1. Mg2Pd3CuBi4 in P-4m2, no. 115: ML-DFT-r2SCAN absorptive part of the interband relative permittivity at 5 eV 6.57
2. NiPt2S2 in Ibam, no. 72: ML-DFT-r2SCAN absorptive part of the interband relative permittivity at 5 eV 5.54
3. Au3Sb3S8 in R-3m, no. 166: ML-DFT-r2SCAN absorptive part of the interband relative permittivity at 5 eV 9.2
4. YAgGaIn in F-43m, no. 216: ML-DFT-r2SCAN absorptive part of the interband relative permittivity at 5 eV 5.71
5. V18IrRh3Au2 in P3, no. 143: ML-DFT-r2SCAN absorptive part of the interband relative permittivity at 5 eV 9.6
6. La3Zr3Zn8CuNi27 in R3m: ML-DFT-r2SCAN absorptive part of the interband relative permittivity at 5 eV 7.61
7. Y6Ga4Te2P3S3 in P63/mmc: ML-r²SCAN+rVV10 absorptive part of the interband relative permittivity at 5 eV 8.9
8. BaPt2Ge2 in I4/mmm, no. 139: ML-DFT-r2SCAN absorptive part of the interband relative permittivity at 5 eV 6.61